Estimates from a network trained on simulations

When Bi3Ba5 [#193] is calculated with ML-r²SCAN+rVV10, the widest gap in the phonon density of states is 0 cm^-1.
When GaO2 [Pa-3] is calculated with ML-r2SCAN, the widest gap in the phonon density of states is 140 cm^-1.
When ordered CdTe0.2S0.8 [#82] is calculated with ML-r²SCAN+rVV10, the widest gap in the phonon density of states is 52 cm^-1.
We ran ML-r²SCAN+U on FeF3 (iron trifluoride) [#212] and found that its widest gap in the phonon density of states is 54 cm^-1.
When Tl2Ge2S5 [#15] is calculated with ML-r²SCAN+rVV10, the widest gap in the phonon density of states is 62 cm^-1.
We ran ML-r²SCAN+rVV10 on KHgC2N2I [#63] and found that its widest gap in the phonon density of states is 1607 cm^-1.
When Zr13Y10As18 [#224] is calculated with ML-r2SCAN, the widest gap in the phonon density of states is 4 cm^-1.
We ran ML-r2SCAN on ScCrSn [Pnma] and found that its widest gap in the phonon density of states is 5 cm^-1.
When Bi2ZnLaBa [#8] is calculated with ML-r²SCAN+rVV10, the widest gap in the phonon density of states is 6 cm^-1.
We ran ML-r²SCAN+rVV10 on HgSb2F12 [#5] and found that its widest gap in the phonon density of states is 106 cm^-1.
When PbZn2O4 [#12] is calculated with ML-r2SCAN, the widest gap in the phonon density of states is 5 cm^-1.
When SnPtS [#29] is calculated with ML-r2SCAN, the widest gap in the phonon density of states is 33 cm^-1.
When ZrCo4S8 [#216] is calculated with ML-r2SCAN, the widest gap in the phonon density of states is 21 cm^-1.
When CuSbAs2 [#122] is calculated with ML-r²SCAN+rVV10, the widest gap in the phonon density of states is 11 cm^-1.
We ran ML-r²SCAN+U on CoHPO4·H2O [#148] and found that its widest gap in the phonon density of states is 1714 cm^-1.
We ran ML-r²SCAN+rVV10 on ordered Ba0.5Sr0.5As [#189] and found that its widest gap in the phonon density of states is 38 cm^-1.
When AcPO4 [#134] is calculated with ML-r2SCAN, the widest gap in the phonon density of states is 310 cm^-1.
We ran ML-r²SCAN+rVV10 on CdAl2Se4 (cadmium aluminum selenide) [#82] and found that its widest gap in the phonon density of states is 82 cm^-1.
When HgAl2MgBaSe6 [#5] is calculated with ML-r²SCAN+rVV10, the widest gap in the phonon density of states is 73 cm^-1.
We ran ML-r²SCAN+U on CoZnLa2O6 [#148] and found that its widest gap in the phonon density of states is 20 cm^-1.
We ran ML-r2SCAN on ordered Hg0.5Mg0.5O [#12] and found that its widest gap in the phonon density of states is 69 cm^-1.
We ran ML-r2SCAN on BiLuO4 [#65] and found that its widest gap in the phonon density of states is 12 cm^-1.
We ran ML-r2SCAN on MoCo2Se4 [#227] and found that its widest gap in the phonon density of states is 10 cm^-1.
We ran ML-r²SCAN+rVV10 on SrIn4CSe4S6 [P-1] and found that its widest gap in the phonon density of states is 487 cm^-1.
When YNb3Se6 [P63/mcm] is calculated with ML-r2SCAN, the widest gap in the phonon density of states is 8 cm^-1.
When Sc2CaSrO5 [#62] is calculated with ML-r2SCAN, the widest gap in the phonon density of states is 12 cm^-1.
When K2PdF6 (potassium hexafluoropalladate(IV)) [#225] is calculated with ML-r2SCAN, the widest gap in the phonon density of states is 242 cm^-1.
We ran ML-r2SCAN on ThHfCa2O6 [#14] and found that its widest gap in the phonon density of states is 66 cm^-1.
We ran ML-r²SCAN+rVV10 on TeS2 (tellurium disulfide) [#134] and found that its widest gap in the phonon density of states is 68 cm^-1.
We ran ML-r2SCAN on Co3HfO6 [#148] and found that its widest gap in the phonon density of states is 23 cm^-1.
When Cu2BeSnSe3S [Cm] is calculated with ML-r2SCAN, the widest gap in the phonon density of states is 130 cm^-1.
We ran ML-r²SCAN+rVV10 on MgAs2F12 [#2] and found that its widest gap in the phonon density of states is 69 cm^-1.